At the ML-r²SCAN+rVV10 level, Be₁₆CaSr₇Sb₁₆(001) [C2/c] shows an ionization potential of 3.81 eV.
According to ML-DD-RSH-CAM, a Vac_As center in SnMgAs₂ [I4̄2d] (remark: further charges may be stable) has a transition level above valence band (0/-1) of 0.98 eV.
According to ML-r²SCAN+rVV10, cubic NaF(100)/cubic Ge(110) (remark: this method failed a lab check) has a work of separation of 0.17 J/m².
At the ML-HSE06+SOC level, In0.9375Ga0.0625As/In0.3125Al0.6875As0.5625Sb0.4375 on GaSb(110) (remark: this method failed a lab check) shows an electron barrier from the first layer into the second of 1.00 eV.